Surrogate-model predictions

At the surrogate r2SCAN+rVV10 level, cubic TiN(100)/hexagonal Mg(10-10) shows a work of separation per unit area of 1.12 J m-2.
According to surrogate r2SCAN+rVV10, β-Mo₂N(001)/PbFCl-type BaHCl(101) (remark: this method failed a lab check: work of separation) has a work of separation per unit area of 1.15 J m-2.
According to surrogate r2SCAN+rVV10, cubic Ca(111)/α-Ga(001) has a work of separation per unit area of 1.93 J m-2.
At the surrogate r2SCAN+rVV10 level, orthorhombic BaBr₂(100)/rhombohedral GeTe(11-20) shows a work of separation per unit area of 0.31 J m-2.
According to surrogate r2SCAN+rVV10, Fm-3m Ir2P(100) on Cmcm HfTe5(010) has a work of separation per unit area of 1.42 J m-2.
According to surrogate r2SCAN+rVV10, rock-salt InTe(100)/bcc Cr(100) has a work of separation per unit area of 1.68 J m-2.
According to surrogate r2SCAN+rVV10, bcc Na(111)/antifluorite K₂Te(111) (remark: this method failed a lab check: work of separation) has a work of separation per unit area of 0.38 J m-2.
At the surrogate r2SCAN+rVV10 level, tetragonal SrWO₄(101)/hexagonal ZnO(10-10) shows a work of separation per unit area of 0.91 J m-2.
According to surrogate r2SCAN+rVV10, Pm-3m SrTiO3(100) on Im-3 IrP3(100) has a work of separation per unit area of 1.13 J m-2.
According to surrogate r2SCAN+rVV10, I-43d Sc4C3(110) on P21/m ZrS3(001) has a work of separation per unit area of 2.25 J m-2.
At the surrogate r2SCAN+rVV10 level, tetragonal Hf₅Te₄(110)/cubic Sc₃InN(110) shows a work of separation per unit area of 1.32 J m-2.
According to surrogate r2SCAN+rVV10, tetragonal HfH₂(101)/TaN(10-10) [P-6m2] has a work of separation per unit area of 3.04 J m-2.
According to surrogate r2SCAN+rVV10, rhombohedral RbNdSe₂(10-14)/cubic MgSe₂(110) has a work of separation per unit area of 0.55 J m-2.
According to surrogate r2SCAN+rVV10, P63/mmc Zn(0001) on P63/m Ti3Se4(10-10) has a work of separation per unit area of 1.09 J m-2.
According to surrogate r2SCAN+rVV10, P6/mmm NbB2(11-20) on I4/m Ti4O5(100) has a work of separation per unit area of 3.27 J m-2.
According to surrogate r2SCAN+rVV10, Im-3m Cr(110) on Immm K2PtS2(011) (remark: this method failed a lab check: work of separation) has a work of separation per unit area of 1.34 J m-2.
According to surrogate r2SCAN+rVV10, tetragonal CdGeAs₂(100)/orthorhombic Sr₃As₄(110) has a work of separation per unit area of 0.96 J m-2.
At the surrogate r2SCAN+rVV10 level, CsCl-type YbIn(100)/hexagonal MoS₂(0001) (remark: this method failed a lab check: work of separation) shows a work of separation per unit area of 1.52 J m-2.
According to surrogate r2SCAN+rVV10, cubic ZrC(100)/orthorhombic V₂C(111) has a work of separation per unit area of 3.21 J m-2.
At the surrogate r2SCAN+rVV10 level, tetragonal VNi₃(001)/α-GaGeTe(0001) (remark: this method failed a lab check: work of separation) shows a work of separation per unit area of 1.31 J m-2.
At the surrogate r2SCAN+rVV10 level, P-31m SrSb2O6(11-20) on C2/m Al2O3(100) shows a work of separation per unit area of 1.63 J m-2.
At the surrogate r2SCAN+rVV10 level, P63/mmc Be(0001) on C2/m CoGe(001) shows a work of separation per unit area of 3.18 J m-2.
According to surrogate r2SCAN+rVV10, B2 ErMg(111)/tetragonal Ir₃Si(101) has a work of separation per unit area of 4.38 J m-2.
According to surrogate r2SCAN+rVV10, Fm-3m Ir(110) on Fd-3m SrPd2(100) has a work of separation per unit area of 3.44 J m-2.